Learned estimates of DFT results for real and hypothetical materials (not first-principles results).

With ML-r2SCAN meta-GGA, we obtain for Nb2RuPdSn2 (I-42d) (temperature: 300 K) a lattice heat diffusivity of 5.6 mm²/s.
Calculations on AgInGeTe4 (I-4) (temperature: 300 K) with ML-r2SCAN+rVV10 yield a lattice heat diffusivity of 1.69 mm²/s.
Calculations on NdNb3O9 (P21/m) (at 300 K) with ML-r2SCAN meta-GGA yield a lattice heat diffusivity of 1.19 mm²/s.
With ML-r2SCAN meta-GGA, we obtain for In4SeSO2F4 (Cmc21) (temperature: 300 K) a lattice heat diffusivity of 0.63 mm²/s.
With ML-r2SCAN meta-GGA, we obtain for melilite-type Nd2Be2GeO7 (temperature: 300 K) a lattice heat diffusivity of 3.08 mm²/s.
Calculations on Tl2BiInSe4 (R-3m) (temperature: 300 K) with ML-r2SCAN meta-GGA yield a lattice heat diffusivity of 0.51 mm²/s.
Calculations on Ca2MgSbAs (P21/m) (at 300 K) with ML-r2SCAN+rVV10 yield a lattice heat diffusivity of 1.60 mm²/s.
Calculations on Ca2CrNbO6 (Cmc21) (temperature: 300 K) with ML-r2SCAN meta-GGA yield a lattice heat diffusivity of 1.51 mm²/s.
Calculations on Zn2In2S5 (P-3m1) (temperature: 300 K) with ML-r2SCAN+rVV10 yield a lattice heat diffusivity of 1.87 mm²/s.
Calculations on La2Mn2O7 (Fd-3m) (temperature: 300 K) with ML-r2SCAN+U yield a lattice heat diffusivity of 1.67 mm²/s.
With ML-r2SCAN meta-GGA, we obtain for NiPt(CO)6 (Fm-3m) (temperature: 300 K) a lattice heat diffusivity of 1.82 mm²/s.
Calculations on CsRbNa2Cu2F12 (Amm2) (temperature: 300 K) with ML-r2SCAN meta-GGA yield a lattice heat diffusivity of 0.367 mm²/s.
Calculations on CuSnTeO6 (C2/c) (at 300 K) with ML-r2SCAN meta-GGA yield a lattice heat diffusivity of 2.36 mm²/s.
Calculations on Ca3(AsO4)2 (P-1) (at 300 K) with ML-r2SCAN+U yield a lattice heat diffusivity of 0.77 mm²/s.
Calculations on LiY(SeO3)2 (I-42d) (at 300 K) with ML-r2SCAN meta-GGA yield a lattice heat diffusivity of 0.92 mm²/s.
Calculations on SrSi4O9 (Ama2) (at 300 K) with ML-r2SCAN meta-GGA yield a lattice heat diffusivity of 1.48 mm²/s.
With ML-r2SCAN+U, we obtain for Ba2CaFe2O6 (I4/mmm) (temperature: 300 K) a lattice heat diffusivity of 2.24 mm²/s.
Calculations on Cs2BaO2 (R-3m) (at 300 K) with ML-r2SCAN+rVV10 yield a lattice heat diffusivity of 1.09 mm²/s.
With ML-r2SCAN meta-GGA, we obtain for NaMgSb (P4/nmm) (temperature: 300 K) a lattice heat diffusivity of 1.62 mm²/s.
With ML-r2SCAN meta-GGA, we obtain for RuS3O9 (Cc) (temperature: 300 K) a lattice heat diffusivity of 0.79 mm²/s.
Calculations on melilite-type Nd2Be2SiO7 (temperature: 300 K) with ML-r2SCAN meta-GGA yield a lattice heat diffusivity of 3.63 mm²/s.
With ML-r2SCAN meta-GGA, we obtain for Pb2UO2(VO4)2 (P-1) (temperature: 300 K) a lattice heat diffusivity of 0.54 mm²/s.
Calculations on K2AuNbSe4 (Fddd) (temperature: 300 K) with ML-r2SCAN+rVV10 yield a lattice heat diffusivity of 0.320 mm²/s.
With ML-r2SCAN meta-GGA, we obtain for Mg6Ga2O9 (R-3m) (temperature: 300 K) a lattice heat diffusivity of 4.6 mm²/s.
With ML-r2SCAN meta-GGA, we obtain for CaZnF4 (I41/a) (temperature: 300 K) a lattice heat diffusivity of 0.75 mm²/s.
With ML-r2SCAN+U, we obtain for Cu2Nb2O7 (C2/c) (temperature: 300 K) a lattice heat diffusivity of 1.24 mm²/s.
With ML-r2SCAN meta-GGA, we obtain for Na2SrZn(VO4)2 (C2/c) (temperature: 300 K) a lattice heat diffusivity of 0.60 mm²/s.
Calculations on Ho2Zn(SO4)2(TeO3)2 (P-1) (at 300 K) with ML-r2SCAN meta-GGA yield a lattice heat diffusivity of 0.74 mm²/s.
With ML-r2SCAN meta-GGA, we obtain for SrCuF4 (I4/mcm) (temperature: 300 K) a lattice heat diffusivity of 1.45 mm²/s.
Calculations on Ca6Sc3TaNb2O18 (R3m) (temperature: 300 K) with ML-r2SCAN meta-GGA yield a lattice heat diffusivity of 1.17 mm²/s.
With ML-r2SCAN+rVV10, we obtain for AlPt3F12 (P21/c) (temperature: 300 K) a lattice heat diffusivity of 1.28 mm²/s.
Calculations on MgRh2PbO6 (R3) (temperature: 300 K) with ML-r2SCAN meta-GGA yield a lattice heat diffusivity of 4.7 mm²/s.